Surrogate-model predictions

| Crystal | System | Theory | Remark | Result |
|---|---|---|---|---|
| 4H-SiC | nearest-neighbor pair of a Si vacancy and substitutional Zr on the C sublattice | ML-HSE06 | - | binding energy of the pair in charge state +2 4.95 eV |
| polar orthorhombic HfO2 | La on Hf's site next to interstitial K | ML-HSE06 | shallow levels aren't counted | location of ε(0/-2) above the valence band edge 5.69 eV |
| monoclinic Ga2O3 | substitutional Ta on the Ga sublattice next to Ta in place of one Ga atom | ML-predicted HSE06 | shallow levels aren't counted | +2/+1 level, VBM-referenced 3.42 eV |
| α-GaN | Fe occupying one Ga site adjacent to Sb at a site normally held by Ga | estimated HSE06 | - | pair binding energy (Fe_Ga(0) + Sb_Ga(+2) → Fe_Ga–Sb_Ga(+2)) 0.02 eV |